{"formula": "rhombohedral Y2SbTe", "sg": "R-3m", "xc": "ML-r2SCAN+rVV10", "predicted band gap with spin-orbit coupling [eV]": 0.00}
{"formula": "Zn2Ca6Be", "sg": "P4mm", "xc": "ML-DFT (r2SCAN)", "absorption of a small sphere in water (700 to 1350 nm) [μm²/μm³]": 4.68}
{"formula": "Cs3Y2ScTe6", "sg": "C2/m", "xc": "ML-r2SCAN+rVV10 shifted to the HSE06 gap", "onset of direct absorption at 10 per μm [eV]": 2.73}
{"formula": "orthorhombic Hf4MnBe2Cu9Bi", "sg": "Immm", "xc": "ML-DFT (r2SCAN)", "mean interband ε2 from 800 to 2500 nm": 39.8}